# A fitted model's guesses for real and hypothetical materials (not calculations)

ML-DFT (r2SCAN) run on orthorhombic calcium titanium copper phosphide Ca4Ti3Cu6P10 in #71 finished: plasma frequency = 2.05 eV
ML-DFT (r2SCAN) run on tetragonal CaZrSn2PtRh in #139 finished: plasma frequency = 3.06 eV
ML-DFT (r2SCAN) run on rhombohedral cesium mercury copper fluoride Cs2HgCu3F12 in #166 finished: plasma frequency = 1.23 eV
ML-DFT (r2SCAN) run on hexagonal Sc-Cu-Zr compound Sc3CuZr2 in #194 finished: plasma frequency = 2.44 eV
ML-DFT (r2SCAN) run on tetragonal Zn-Ga-Al compound Zn4GaAl4 in #139 finished: plasma frequency = 9.91 eV
ML-DFT (r2SCAN) run on Sc3Ni2CuAl3 in P-62m finished: plasma frequency = 4.04 eV
ML-DFT (r2SCAN) run on Ca3Co6PdSi2 in R-3m finished: plasma frequency = 2.70 eV
ML-DFT (r2SCAN) run on monoclinic palladium beryllium arsenide Pd4Be3As9 in #8 finished: plasma frequency = 2.78 eV
ML-DFT (r2SCAN) run on Ti3W2MoC6 in R-3m finished: plasma frequency = 3.75 eV
ML-DFT (r2SCAN) run on Ti5Zn12Te8Pt17 in Cm finished: plasma frequency = 1.68 eV
ML-DFT (r2SCAN) run on orthorhombic Y-Zr-Ga compound YZr2Ga in #63 finished: plasma frequency = 2.62 eV
ML-DFT (r2SCAN) run on orthorhombic Cu-Ni-Rh compound CuNi2Rh in #59 finished: plasma frequency = 4.64 eV
ML-DFT (r2SCAN) run on Mg3NbGe4 in P4/mmm finished: plasma frequency = 5.80 eV
ML-DFT (r2SCAN) run on WCr3Ni12 in P4/mmm finished: plasma frequency = 2.99 eV
ML-DFT (r2SCAN) run on cubic europium nickel carbide EuNi3C in #221 finished: plasma frequency = 2.73 eV
ML-r2SCAN, from the Fermi surface run on Mg2Nd2Ge in C2/c finished: mean plasma frequency = 1.96 eV